Machine-learning estimates, not calculations

According to ML-predicted r2SCAN+rVV10, Rh(001) on ZrO2(−111) (baddeleyite structure) (remark: this method failed a lab check: a work of adhesion's change between two substrates) has a work of separation of 1.6 J m-2.

At the ML-predicted r2SCAN+rVV10 level, fcc Cu(111)/tetragonal PdS(110) (remark: this method failed a lab check: work of separation) shows a work of separation of 1.7 J m-2.

At the ML-predicted r2SCAN+rVV10 level, α-BiTaO$_4$(010)/TiO$_2$(101) (I4$_1$/amd) shows a work of separation of 0.3 J m-2.

According to ML-predicted r2SCAN+rVV10, tetragonal PrSF(001)/orthorhombic La$_2$TiO$_5$(100) has a work of separation of 1.3 J m-2.

According to ML-predicted r2SCAN+rVV10, cubic SrPd$_2$(111)/fcc Pb(110) has a work of separation of 1.9 J m-2.

According to ML-predicted r2SCAN+rVV10, cubic KCl(100)/cubic Rb$_2$SnCl$_6$(100) has a work of separation of 0.2 J m-2.

According to ML-predicted r2SCAN+rVV10, hexagonal VB$_2$(10$\bar{1}$1)/cubic Ca(111) has a work of separation of 2.3 J m-2.

According to ML-predicted r2SCAN+rVV10, tetragonal Mo$_5$Ge$_3$(100)/cubic YbHg(100) has a work of separation of 2.5 J m-2.

According to ML-predicted r2SCAN+rVV10, Fm-3m VH2(111) on P4/mmm CoPt(100) has a work of separation of 3.9 J m-2.

According to ML-predicted r2SCAN+rVV10, rhombohedral GaBO$_3$(10$\bar{1}$1)/orthorhombic Ca$_2$SnO$_4$(101) has a work of separation of 1.1 J m-2.

At the ML-predicted r2SCAN+rVV10 level, bcc V(110)/hexagonal TaS$_2$(0001) shows a work of separation of 3.2 J m-2.

At the ML-predicted r2SCAN+rVV10 level, rhombohedral LaCuO$_3$(01$\bar{1}$2)/cubic FeNi$_3$(100) shows a work of separation of 4.5 J m-2.